Approximate values: calculated results with some random noise added.

The approximate HSE06 number for the (2-/-) level relative to the valence band maximum of a complex of the Ga vacancy and a C substitutional on Ga in gallium(III) nitride is 2.0 eV.
Going by approximate r2SCAN+rVV10 with HSE06 band edges, the valence-band edge of GaS above that of InOBr for 1L-InOBr/1L-GaS (remark: this method failed a lab check: barrier for holes) should be about 1.05 eV.
With exchange and correlation described by approximate HSE06, the interface segregation energy E_seg with respect to bulk Si for tellurium substituted for germanium or silicon at the interface of Si₀.₇₅Ge₀.₂₅ grown on Si(001) (1.69×10¹⁴ cm⁻²) (remark: the alloy is an ordered stand-in) is 0.0 eV.
As for C migration by the interstitial mechanism in La2O3 (P-3m1, hexagonal, charge -2), the migration barrier in the (0 0 1) plane with approximate r²SCAN comes out at about 1.43 eV.
In this work, the conduction-band edge of RuAs₂ above that of BiAlO₃ for Pnnm RuAs2(010) on R3c BiAlO3(11-20) at the approximate r2SCAN+rVV10 with HSE06 band edges level is -1.5 eV.
Checked the approximate HSE06 (3-/2-) level relative to the valence band maximum for Fe on Ga's site next to a vacancy of Ga in wurtzite GaN (P63mc) and got 1.99 eV.
The approximate HSE06 result for the binding energy for neutral pair from neutral constituents (energy cost of separating the pair) of O on P's site next to a vacancy of P in zinc-blende GaP (F-43m) (remark: the host may rearrange around O_P–v_P(0); O_P–v_P can rearrange into a lower defect; v_P can rearrange into a lower defect) is 1.0 eV.
Entry for a complex of a Cd substitutional on Ga and a Cd substitutional on Ga in gallium(III) phosphide: approximate HSE06 (2-/-) level's depth below the conduction band minimum = 1.83 eV.
